These calculated values have been blurred a little, so none is exact.

The approximate HSE06 functional places the segregation energy (from the interior of Al0.25Ga0.75N) for the Al₀.₂₅Ga₀.₇₅N/GaN(0001) heterojunction with an interfacial S_N defect (2.85×10¹⁴ per cm²) at about -0.06 eV.
[approximate HSE06 + spin-orbit coupling] The electron barrier from the first layer into the second for the InₓAl₁₋ₓP (x = 0.8125)/InₓGa₁₋ₓP (x = 0.75) heterojunction, strained to GaAs₀.₈₁₂₅Sb₀.₁₈₇₅ (001) is -0.08 eV.
The approximate r2SCAN+rVV10 with HSE06 band edges conduction offset (film less substrate) for a rhombohedral barium hexafluorotitanate (10-10)/orthorhombic Sr₂Sn(100) heterostructure is 0.16 eV.
When a tetragonal thulium oxyiodide (001)/cubic lead selenide (100) heterostructure (remark: 4f levels left out) is treated with approximate r2SCAN+rVV10 with HSE06 band edges, the valence offset (film less substrate) is -1.67 eV.
The transition level below conduction band (0/-1) that approximate HSE06 assigns to the tin-titanium pair (SnHf–TiHf) in monoclinic hafnium oxide (P2₁/c) is about 1.67 eV.
Result for I-4 Ni3P(110) on Imma Zn2SnO4(001) [spinel (100)] (remark: this method failed a lab check: work of separation), approximate r2SCAN+rVV10 level, work of separation: about 1.58 J/m².
Estimated segregation energy from the bulk for the Ga-doped a-Ti₀.₅₀Si₀.₅₀/Si contact (sample 6, dopant on Si site 7 in the film, coordination 7 Ti + 3 Si) (approximate HSE06 + spin-orbit coupling): about -0.88 eV.
Checked the approximate r2SCAN with HSE06 band edges hole barrier for MgCu2 on ZnO(0001) (remark: this method failed its lab check) and got about 3.4 eV.
Here the top of the highest hop in which the guest moves for diffusion of the Ge_C-V_C complex in diamond-cubic carbon (Fd-3m, q=-2) is given by approximate HSE06 as 8.9 eV.
